Estimated by a model fitted to DFT

crystal  symmetry  case  functional  result
HfO<sub>2</sub>  Pca2<sub>1</sub>  Na<sub>Hf</sub>–Na<sub>Hf</sub> pair  ML-predicted hybrid DFT (HSE06)  binding energy (positive if they attract) (between neutral defects) 1.26 eV
GaN  P63mc  Co migration by the interstitial mechanism, wurtzite, charge +3  ML-predicted DFT (r2SCAN)  migration barrier 1.99 eV
Si  Fd-3m  Ni migration by the interstitial mechanism, diamond-cubic, charge +1  ML-hybrid DFT (HSE06)  migration barrier 0.23 eV